Values estimated by a neural network (not first-principles results)

[ML-r²SCAN] CaLaRu2Ge2 (space group P4mm): α_s (opaque sample) = 52.1 %
[ML-r2SCAN+rVV10] AuTi2S4 (space group Fd-3m): α_s (opaque sample) = 62.4 %